Machine-learning estimates, not calculations

At the estimated r2SCAN level, migration of interstitial zirconium in YOF (space group R-3m) (rhombohedral, charge +4) shows an activation energy for migration of 2.15 eV.

According to ML-r2SCAN, interstitial Sb in charge state -1 in WSe2 (bulk 2H) has an energy barrier for diffusion (excluding formation) of 1.23 eV.

According to surrogate HSE06, interstitial Cl next to interstitial H in α-quartz GeO2 (remark: shallow levels aren't counted) has a thermodynamic +2/0 level above the valence band of 2.4 eV.

According to estimated HSE06, a complex of Na occupying one Zr site and Y on the Hf sublattice at nearest-neighbour separation in Hf0.5Zr0.5O2 in hafnia's polar orthorhombic form, with Hf and Zr in alternate (001) planes has a binding energy, neutral complex from neutral partners of 0.83 eV.